formula; theory; remark; work of separation W_sep [J/m²]
CuTe2I (2L); ML-r²SCAN+rVV10; this method failed a lab check; 0.301
FeTeI (2L); ML-r²SCAN+rVV10; this method failed a lab check; 0.268
bilayer ThSe2Br2; ML-r²SCAN+rVV10; this method failed a lab check; 0.217
AlGeSe (2L); ML-r²SCAN+rVV10; this method failed a lab check; 0.241
bilayer AuS; ML-r²SCAN+rVV10; this method failed a lab check; 0.377
bilayer CuI2; ML-r²SCAN+rVV10; this method failed a lab check; 0.241
bilayer SnAs2Te4; ML-r²SCAN+rVV10; this method failed a lab check; 0.342
MgCl2 (2L); ML-r²SCAN+rVV10; this method failed a lab check; 0.168
V3CoS8 (2L); ML-r²SCAN+rVV10; this method failed a lab check; 0.375
bilayer Nb2PdS6; ML-r²SCAN+rVV10; this method failed a lab check; 0.350
MnSe (2L); ML-r²SCAN+rVV10; this method failed a lab check; 0.350
bilayer NbPSe4; ML-r²SCAN+rVV10; this method failed a lab check; 0.287
bilayer ScPSe4; ML-r²SCAN+rVV10; this method failed a lab check; 0.249
InSnTe3 (2L); ML-r²SCAN+rVV10; this method failed a lab check; 0.303
bilayer MoFeSO6; ML-r²SCAN+rVV10; this method failed a lab check; 0.413